Estimated by a model fitted to DFT

## Fdd2 PtF4(110) on Pbam Ca2SnO4(010)
surrogate r2SCAN+rVV10 results
work of separation W_sep: 2.39 J m-2

## TiSi2 (010) [Cmcm]/monoclinic Ag2ZnSiO4 (010)
surrogate r2SCAN+rVV10 results
remark: this method failed a lab check: work of separation
work of separation W_sep: 2.17 J m-2

## tetragonal ZrS (001)/cubic MgAu (100)
surrogate r2SCAN+rVV10 results
work of separation W_sep: 1.02 J m-2

## monoclinic Ni5Ge3 (100)/cubic HfRu (100)
surrogate r2SCAN+rVV10 results
work of separation W_sep: 4.86 J m-2

## cubic Fe (100)/cubic LaPt2 (110)
surrogate r2SCAN+rVV10 results
work of separation W_sep: 2.6 J m-2

## I-4 BPO4(100) on P63mc CdS(10-10)
surrogate r2SCAN+rVV10 results
work of separation W_sep: 0.47 J m-2

## interface between Pd (111) and Y2Si2O7 (111)
surrogate r2SCAN+rVV10 results
remark: this method failed a lab check: a work of adhesion's change between two substrates
work of separation W_sep: 0.94 J m-2

## interface between Sc (0001) and KTaO3 (110)
surrogate r2SCAN+rVV10 results
remark: this method failed a lab check: a work of adhesion's change between two substrates
work of separation W_sep: 2.41 J m-2

## trigonal HfS2 (0001)/trigonal CaMg2Sb2 (0001)
surrogate r2SCAN+rVV10 results
work of separation W_sep: 0.52 J m-2

## tetragonal Pr2O2Te (101)/orthorhombic SrCaSi (001)
surrogate r2SCAN+rVV10 results
work of separation W_sep: 0.88 J m-2

## orthorhombic Ni2Si (101)/hexagonal WC (10-11)
surrogate r2SCAN+rVV10 results
work of separation W_sep: 4.45 J m-2

## I4/mmm In(001) on I41/amd YVO4(110)
surrogate r2SCAN+rVV10 results
remark: this method failed a lab check: work of separation
work of separation W_sep: 0.49 J m-2